formula & space group & functional & estimated energy gap [eV] \\
\hline
Mg6V3In5N14 & Cc & ML-HSE06 & 2.82 \\
KCa$_{23}$Zr$_3$TaO$_{32}$ & Cm, monoclinic & ML-HSE06 & 5.44 \\
SnHgK$_{2}$Te$_{2}$S$_{2}$ & Pc, No. 7 & ML-G0W0 with spin-orbit coupling & 2.26 \\
TlSrSe$_2$I & Pnma, orthorhombic & ML-HSE06 & 1.91 \\
sodium beryllium phosphide (NaBeP) & P$\bar{6}$m2, hexagonal & ML-HSE06 & 1.70 \\
Mg$_2$In$_2$O$_4$S & P$\bar{3}$m1, trigonal & ML-DD-RSH-CAM with spin-orbit coupling & 2.77 \\
NaVF5 & C2/c & ML-HSE06 & 3.61 \\
Ti-Cr-Al compound Ti$_{15}$CrAl$_{16}$ & P4/mmm, tetragonal & ML-HSE06 & 0.00 \\